Values estimated by a neural network for known or invented materials (not simulated directly):

Task: estimate the ML-r2SCAN with HSE06's shift result for amorphous Ge58Nb23Si19 oxide (remark: a learned potential made the glass; this method failed a lab check).
Answer: predicted Eg (Tauc) 4.93 eV

Q: What does ML-r2SCAN with HSE06's shift give for amorphous Si81Li11Y8 oxynitride with 18% N (remark: a learned potential made the glass; this method failed a lab check)?
A: The predicted Eg (Tauc) is 5.65 eV.